| Crystal | Symmetry | Method | Hole effective mass in the ab plane [m0] |
|---|---|---|---|
| Cs2PdTe3O12 | R-3m | ML-r²SCAN | 5.2 |
| trigonal lithium silver iodide LiAgI2 | P3m1, no. 156 | ML-r2SCAN+rVV10 | 1.18 |
| rhombohedral copper barium vanadium oxide CuBa3VO6 | R-3c, no. 167 | ML-r²SCAN | 12.6 |
| tetragonal thallium silver selenide TlAg5Se3 | P42/mnm, no. 136 | ML-r2SCAN+rVV10 | 0.66 |
| rhombohedral Sn3W(AsO4)6 | R3, no. 146 | ML-r²SCAN | 24.6 |
| rhombohedral Al2CF2 | R-3m, no. 166 | ML-r2SCAN+rVV10 | 1.02 |
| rhombohedral cesium silver arsenide Cs3Ag3As2 | R-3m, no. 166 | ML-r2SCAN+rVV10 | 1.09 |
| CsGeP | P63mc | ML-r2SCAN+rVV10 | 1.14 |